Datasheet — Hf<sub>4</sub>NbC<sub>5</sub>
ML-estimated hardness ........ 2900 HV
Datasheet — Hg20Ni2Sm
ML-estimated hardness ........ 130 HV